Estimates from a network trained on simulations for possibly hypothetical materials.

With ML-r²SCAN+rVV10, we obtain for orthorhombic MgTi2O5 (001) deposited on inverse perovskite Ti3InN (111) (remark: this method failed a lab check) a work of separation of 2.66 J/m².
Calculations on trigonal ZrTe2 (0001) deposited on cubic SrCl2 (111) with ML-r²SCAN+rVV10 (remark: this method failed a lab check) yield a work of separation of 0.22 J/m².
With ML-r²SCAN+rVV10, we obtain for 3C-Ag (100) deposited on tetragonal ZnGa2Se4 (100) (remark: this method failed a lab check) a work of separation of 0.81 J/m².
With ML-r²SCAN+rVV10, we obtain for body-centered cubic Nb (110) deposited on cubic CoAl (110) (remark: this method failed a lab check) a work of separation of 4.60 J/m².
Calculations on tetragonal Ir3Si (101) deposited on hexagonal BeO (10-10) with ML-r²SCAN+rVV10 (remark: this method failed a lab check) yield a work of separation of 1.10 J/m².
Calculations on hexagonal Cd (10-11) deposited on rhombohedral CaCN2 (01-12) with ML-r²SCAN+rVV10 (remark: this method failed a lab check) yield a work of separation of 0.49 J/m².
Calculations on orthorhombic Sr2Si (100) deposited on MgCu2-type ZrW2 (111) with ML-r²SCAN+rVV10 (remark: this method failed a lab check) yield a work of separation of 2.76 J/m².
Calculations on orthorhombic MgB4 (001) deposited on cubic VFeSb (110) with ML-r²SCAN+rVV10 (remark: this method failed a lab check) yield a work of separation of 3.08 J/m².
With ML-r²SCAN+rVV10, we obtain for trigonal Ac2O3 (0001) deposited on cubic Si (110) (remark: this method failed a lab check) a work of separation of 1.49 J/m².
Calculations on cubic Sr3SnO (100) deposited on tetragonal Sn (110), lattice match 2 with ML-r²SCAN+rVV10 (remark: this method failed a lab check) yield a work of separation of 1.52 J/m².
With ML-r²SCAN+rVV10, we obtain for cubic AlP (110) deposited on tetragonal PbClF (001) (remark: this method failed a lab check) a work of separation of 0.50 J/m².
With ML-r²SCAN+rVV10, we obtain for P6/mmm YSi2(10-11) on Pna21 BiInO3(100) (remark: this method failed a lab check) a work of separation of 1.65 J/m².
With ML-r²SCAN+rVV10, we obtain for Pnnm Ti2Se(010) on P63mc Ru7B3(10-10) (remark: this method failed a lab check) a work of separation of 4.52 J/m².
Calculations on hexagonal MoS2 (0001) deposited on tetragonal SrTiN2 (001) with ML-r²SCAN+rVV10 (remark: this method failed a lab check) yield a work of separation of 0.58 J/m².
With ML-r²SCAN+rVV10, we obtain for face-centered cubic Au (100) deposited on cubic LuNiSb (110) (remark: this method failed a lab check) a work of separation of 2.47 J/m².
Calculations on fcc Cu (111) deposited on monoclinic Te2O5 (100) with ML-r²SCAN+rVV10 (remark: this method failed a lab check) yield a work of separation of 1.59 J/m².
With ML-r²SCAN+rVV10, we obtain for tetragonal K2HgO2 (001) deposited on cubic SrZrO3 (110), lattice match 2 (remark: this method failed a lab check) a work of separation of 0.37 J/m².
With ML-r²SCAN+rVV10, we obtain for P4/nmm LaOF(100) on P-3m1 BaMg2As2(0001) (remark: this method failed a lab check) a work of separation of 1.24 J/m².
Calculations on cubic NiMnSb (111) deposited on tetragonal SnO2 (100) with ML-r²SCAN+rVV10 (remark: this method failed a lab check) yield a work of separation of 1.89 J/m².
Calculations on tetragonal WSi2 (001) deposited on B32 LiGa (111) with ML-r²SCAN+rVV10 (remark: this method failed a lab check) yield a work of separation of 1.88 J/m².
With ML-r²SCAN+rVV10, we obtain for cubic LaSn3 (100) deposited on cubic Nb3Pt (111) (remark: this method failed a lab check) a work of separation of 3.18 J/m².
Calculations on P63mc MoN(11-20) on Fm-3m TiN(100), fit 2 with ML-r²SCAN+rVV10 (remark: this method failed a lab check) yield a work of separation of 3.27 J/m².
Calculations on 3C-Ag (111) deposited on orthorhombic BaCl2 (001) with ML-r²SCAN+rVV10 (remark: this method failed a lab check) yield a work of separation of 0.46 J/m².
Calculations on cubic NaCl (100) deposited on tetragonal BaS3 (100) with ML-r²SCAN+rVV10 (remark: this method failed a lab check) yield a work of separation of 0.27 J/m².
Calculations on hexagonal NbSi2 (0001) deposited on cubic InAs (110) with ML-r²SCAN+rVV10 (remark: this method failed a lab check) yield a work of separation of 1.47 J/m².
Calculations on monoclinic MoTe2 (001) deposited on SiO2 (101) [I-42d] with ML-r²SCAN+rVV10 (remark: this method failed a lab check) yield a work of separation of 0.70 J/m².
Calculations on hexagonal NbN (10-12) deposited on rhombohedral CaCN2 (11-20) with ML-r²SCAN+rVV10 (remark: this method failed a lab check) yield a work of separation of 1.83 J/m².
Calculations on P4/mcc TaTe4(100) on F-43m ZnTe(110) with ML-r²SCAN+rVV10 (remark: this method failed a lab check) yield a work of separation of 0.22 J/m².
With ML-r²SCAN+rVV10, we obtain for P-3m1 ZrSe2(0001) on P-3m1 HfTe2(0001) (remark: this method failed a lab check) a work of separation of 0.28 J/m².
With ML-r²SCAN+rVV10, we obtain for hexagonal Ta2AlC (0001) deposited on WSb (0001) [P-6m2], lattice match 3 (remark: this method failed a lab check) a work of separation of 4.84 J/m².
Calculations on monoclinic Ni3Sn4 (001) deposited on L12 ThRh3 (110) with ML-r²SCAN+rVV10 (remark: this method failed a lab check) yield a work of separation of 3.61 J/m².
Calculations on cubic LiCl (100) deposited on hexagonal LaBr3 (10-11) with ML-r²SCAN+rVV10 (remark: this method failed a lab check) yield a work of separation of 0.15 J/m².